Neural-network predictions for materials that may not exist (not first-principles results)

We ran ML-DFT (LDA) on the (110) surface of LaIr (space group Pm-3m) and found that its γ_surf is 1.1 J/m^2.
We ran ML-DFT (r2SCAN) on a (20-5) slab of Ca2MnIrO6 (space group C2/m, #12) and found that its γ_surf is 1.3 J/m^2.
We ran ML-DFT (r2SCAN) on a (10-10) slab of Ti6Zn2N (space group P-3m1, #164) and found that its γ_surf is 2.0 J/m^2.
We ran ML-DFT (r2SCAN) on a (321) slab of LiPd (space group Pm-3m, #221) and found that its γ_surf is 1.2 J/m^2.